Neural-network predictions.

compound & symmetry & case & functional & remark & result \\
\hline
Si$_{0.66}$Ti$_{0.24}$Ge$_{0.1}$O$_x$ glass & - & - & ML-r2SCAN+rVV10 & a learned potential made the glass & modulus of elasticity 61 GPa \\
Sr0.5Pb0.5ZrO3/PbZrO3 on PbSnO3(001) & - & - & an ML model of a dielectric-dependent hybrid + spin-orbit coupling & this method failed a lab check & barrier height for electrons going from the first layer to the second layer -0.8 eV \\
Pt$_2$RbSe$_3$ & No. 166 & platinum vacancy diffusion, ion charge: 1, path: the easiest & ML-HSE06 on a learned potential's paths & - & migration barrier 1.4 eV \\
Mn$_2$TeS$_6$ & No. 12 & point defect Vac$_\text{S}$ & ML-r2SCAN+rVV10 with HSE06 band edges & further charges may be stable & transition level ε(0/-) measured from the VBM 0.4 eV \\
Mo-terminated Mo$_2$B (001) covered by Rh (111) & - & - & ML-r2SCAN+rVV10 & this method failed a lab check & work of separation W$_{sep}$ 5.8 J m⁻² \\
SnCl2 & P-3m1 & (10-10) surface & ML-r2SCAN+U+rVV10 & - & γ$_{surf}$ 0.1 J m⁻² \\
Fe$_4$TiAl (100) & No. 109 & - & ML-r2SCAN & - & work function Φ 4.5 eV \\
YAg2In & Fm-3m & - & ML-r2SCAN & - & shear modulus G 27 GPa \\
Si$_{0.48}$Sc$_{0.46}$Ta$_{0.06}$O$_{1.8}$ glass & - & - & ML-HSE06 & a learned potential made the glass & estimated E$_g$ including tail states 5.5 eV \\
a-Al$_2$O$_3$–crystalline Ta$_3$NbC$_4$ interface & - & - & ML-r2SCAN & a learned potential made the glass; this method failed a lab check & eWF 3.9 eV \\
V14MoIr & P4/mmm & - & ML-r2SCAN & - & intraband plasma frequency 6.0 eV \\
1L-SnS$_2$ supported on TiN (110) & - & - & ML-r2SCAN+rVV10 & - & work of separation without relaxation 4.4 J m⁻² \\
ZnO (zinc oxide) & No. 186 & point defect Mg$_\text{Zn}$, in the growth that favours it most & ML-r2SCAN with HSE06 band edges & further charges may be stable & formation energy for E$_F$ in the middle of the band gap 0.2 eV \\
Sb$_{0.33}$Te$_{0.31}$Se$_{0.31}$Ag$_{0.05}$ glass & - & - & ML-r2SCAN+rVV10 & a learned potential made the glass & modulus of elasticity 21 GPa \\
ZnMg$_4$Se$_5$ & No. 160 & point defect Ru$_\text{Zn}$ & an ML model of the study of a defect (r2SCAN+rVV10, against HSE06's band edges, with one trapped carrier's self-interaction removed) & further charges may be stable & defect formation enthalpy at mid-gap E$_F$ under the growth conditions most favourable to the defect 1.7 eV \\
HfSi on GaN (0001) & - & - & ML-r2SCAN & - & interface energy per unit area 0.4 J m⁻² \\